Estimates for ideal, clean interfaces

Crystal & Method & Remark & Work of separation [J/m²] \\
\hline
Sc(0001) on Sc-ended ScB2(0001) (aluminium diboride structure) & ML-predicted r2SCAN+rVV10 & this method has passed no lab check, and failed one on pairs that react & 2.77 \\
rhombohedral ZnSnF$_{6}$(01-12) with an orthorhombic Cu$_{2}$SnTe$_{3}$(121) overlayer & ML-predicted r2SCAN+rVV10 & this method failed a lab check: work of separation & 0.52 \\